A fitted model's guesses for known or invented materials:

Task: estimate the ML-HSE06 result for potassium molybdenum bromide (K₂MoBr₆) (No. 25).
Answer: predicted band gap 1.01 eV